Estimated by a model fitted to DFT

[surrogate r2SCAN+rVV10] Ir(111) on Si3N4(0001) (β-silicon nitride structure) (remark: this method failed its lab check): ideal work of separation (W_sep) = 2.9 J m⁻²
[surrogate r2SCAN+rVV10] AuSn(0001) (P6_3/mmc)/ScGe(001) (Cmcm): separation work = 2.1 J m⁻²